Sn4CoMn [I422] by ML-r²SCAN -> bulk modulus K 74 GPa
GaSb/Al0.1875Ga0.8125As0.75Sb0.25 heterojunction (substrate: GaAs(001)) by ML-HSE06+SOC (remark: this method failed a lab check) -> barrier height for electrons going from the first layer to the second layer 0.01 eV